Estimates for ideal, clean interfaces

| Crystal | Method | Remark | Result |
|---|---|---|---|
| trigonal TiS2(0001) on cubic Rb2PtCl6(111) | surrogate r2SCAN+rVV10 | - | separation work 0.3 J/m2 |
| Cmcm SrSn (111)/Fm-3m Pt (110) interface | surrogate r2SCAN+rVV10 | - | separation work 3.5 J/m2 |
| P6/mmm YSi$_{2}$ (10-11)/R-3m GaGeTe (0001) interface | surrogate r2SCAN+rVV10 | this method failed a lab check: work of separation | separation work 0.3 J/m2 |
| P6$_{3}$/mcm Hf$_{5}$Ge$_{3}$ (10-10)/Pm-3m MgAu (110) interface | surrogate r2SCAN+rVV10 | - | separation work 2.9 J/m2 |
| I-42m V$_{3}$S (110)/P-3m1 AgScSe$_{2}$ (0001) interface | surrogate r2SCAN+rVV10 | this method failed a lab check: work of separation | separation work 1.4 J/m2 |
| I41/amd Sn(100) on F-43m GaSb(110) | surrogate r2SCAN+rVV10 | this method failed a lab check: work of separation | separation work 0.7 J/m2 |
| I4/mmm Pa (110)/I4/mmm SrGa$_{4}$ (112) interface | surrogate r2SCAN+rVV10 | - | separation work 2.3 J/m2 |
| Tl(0001) on La-ended La2SiO5(010) (X1 oxyorthosilicate structure) | surrogate r2SCAN+rVV10 | this method failed a lab check: a work of adhesion's change between two substrates | ideal work of separation (W$_{sep}$) 0.6 J/m2 |
| Hf (0001)–MoN (10−10) (δ-MoN type) interface | surrogate r2SCAN+rVV10 | this method has passed no lab check, and failed one on pairs that react | ideal work of separation (W$_{sep}$) 4.3 J/m2 |
| I-4 Ni3P(110) on Pm-3m Ni3Si(110) | surrogate r2SCAN+rVV10 | - | separation work 3.6 J/m2 |
| P-62m Pd$_{2}$Ge (10-10)/F-43m CuCl (110) interface | surrogate r2SCAN+rVV10 | this method failed a lab check: work of separation | separation work 1 J/m2 |
| Cmcm Pd3S(110) on I4/mmm Mn2Au(001) | surrogate r2SCAN+rVV10 | - | separation work 3.4 J/m2 |